Estimated by a model fitted to DFT

Task: estimate the ML-r2SCAN+rVV10 result for a trigonal SiO2(10-10)/tetragonal Li2CN2(101) junction.
Answer: ideal work of separation (W_sep) 1.9 J m-2

Q: What does ML-r2SCAN+rVV10 give for a cubic AlSb(110)/orthorhombic InOF(101) junction?
A: The ideal work of separation (W_sep) is 1.33 J m-2.

Task: estimate the ML-r2SCAN+rVV10 result for an orthorhombic SrGd2O4(001)/tetragonal MnF2(100) junction.
Answer: ideal work of separation (W_sep) 1.29 J m-2

Task: estimate the ML-r2SCAN+rVV10 result for a fcc Rh(100)/monoclinic CoGe(100) junction.
Answer: ideal work of separation (W_sep) 3.95 J m-2

Q: What does ML-r2SCAN+rVV10 give for a hexagonal Ti2AlC(0001)/orthorhombic TlF(100) junction (remark: this method failed a lab check: work of separation)?
A: The ideal work of separation (W_sep) is 1.02 J m-2.

Q: What does ML-r2SCAN+rVV10 give for a rhombohedral PdCoO2(01-12)/orthorhombic K2PtS2(011) junction (remark: this method failed a lab check: work of separation)?
A: The ideal work of separation (W_sep) is 0.8 J m-2.

Task: estimate the ML-r2SCAN+rVV10 result for I41/amd YVO4(100) on P42/nmc HfO2(101).
Answer: ideal work of separation (W_sep) 1.38 J m-2

Q: What does ML-r2SCAN+rVV10 give for an orthorhombic antiperovskite Ba3GeO(010)/hexagonal ZnO(11-20) junction?
A: The ideal work of separation (W_sep) is 1.13 J m-2.

Task: estimate the ML-r2SCAN+rVV10 result for an orthorhombic Ru2Si(100)/AlB2-type ThNi2(10-10) junction.
Answer: ideal work of separation (W_sep) 5.64 J m-2

Q: What does ML-r2SCAN+rVV10 give for a cubic K2PdCl6(111)/cubic Rb2PtCl6(111) junction?
A: The ideal work of separation (W_sep) is 0.33 J m-2.

Q: What does ML-r2SCAN+rVV10 give for an orthorhombic Co2Si(100)/fcc Co(110) junction?
A: The ideal work of separation (W_sep) is 5.01 J m-2.

Q: What does ML-r2SCAN+rVV10 give for a rhombohedral Sr2NI(0001)/fluorite-type HgF2(111) junction?
A: The ideal work of separation (W_sep) is 0.29 J m-2.